Rough figures, taken from calculations and perturbed at random

| Formula | Case | Functional | Result |
|---|---|---|---|
| c-Si | S on the Si sublattice paired with S on the Si sublattice at nearest-neighbour distance | approximate HSE06 | equilibrium binding energy at the conduction band's bottom 2.37 eV |
| monoclinic HfO2 | Ba at a site normally held by Hf immediately neighbouring substitutional Nb on the Hf site | approximate HSE06 | charge-conserving binding energy for Ba_Hf(-2) + Nb_Hf(0) → Ba_Hf–Nb_Hf(-2) -0.01 eV |